# Values estimated by a neural network for materials that may not exist (not calculations)

When the NbRu–amorphous Al2O3 interface, interfacial oxygen 4.5 nm⁻² is calculated with ML-DFT (r2SCAN) (remark: a learned potential made the glass; this method failed a lab check), the effective gate work function φm,eff is 4.52 eV. We ran ML-DFT (r2SCAN) on the MoSr–amorphous HfO2 interface (remark: a learned potential made the glass; this method failed a lab check) and found that its effective gate work function φm,eff is 3.27 eV. We ran ML-DFT (r2SCAN) on the AlAu–amorphous ZrO2 interface, interfacial oxygen 2 nm⁻² (remark: a learned potential made the glass; this method failed a lab check) and found that its effective gate work function φm,eff is 3.80 eV. We ran ML-DFT (r2SCAN) on the crystalline VCaC2–amorphous ZrO2 interface (remark: a learned potential made the glass; this method failed a lab check) and found that its effective gate work function φm,eff is 3.56 eV. When the crystalline AlV–amorphous ZrO2 interface is calculated with ML-DFT (r2SCAN) (remark: a learned potential made the glass; this method failed a lab check), the effective gate work function φm,eff is 3.74 eV. We ran ML-DFT (r2SCAN) on crystalline Ta3MoN4 on amorphous Al2O3 with 7 O/nm² between them (remark: a learned potential made the glass; this method failed a lab check) and found that its effective gate work function φm,eff is 5.76 eV. We ran ML-DFT (r2SCAN) on the crystalline W3RhC4–amorphous SiO2 interface (remark: a learned potential made the glass; this method failed a lab check) and found that its effective gate work function φm,eff is 4.38 eV. When the crystalline MoTiN2–amorphous ZrO2 interface, interfacial oxygen 4.5 nm⁻² is calculated with ML-DFT (r2SCAN) (remark: a learned potential made the glass; this method failed a lab check), the effective gate work function φm,eff is 5.01 eV.